Wherever a method is named below, the value is a machine-learned estimate of what it would give, not a calculation or measurement. Some random noise has been added.

Within surrogate HSE06, the neutral-pair binding energy (positive when the pair is more stable than its separate neutral parts) for the P_Ti substitutional defect as a nearest neighbour of a single B interstitial in tetragonal SrTiO3 comes to 2.3 eV.
If you need the neutral-pair binding energy (positive when the pair is more stable than its separate neutral parts) for Cr occupying one Mo site adjacent to the Ag_i defect in bulk 2H-MoS2, surrogate HSE06 gives 0.48 eV.
Question: For the 1NN complex of an interstitial Cr atom with Bi occupying one O site in In2O3 (Ia-3), what is the binding energy (neutral pair relative to its separate neutral parts, positive if bound) in surrogate HSE06? Answer: 1.1 eV.
Result for one N atom in place of a host O atom paired with H on the O sublattice at nearest-neighbour distance in SnO (P4/nmm), surrogate HSE06 level, binding energy (energy released when two neutral defects form a neutral pair): about 0.53 eV.
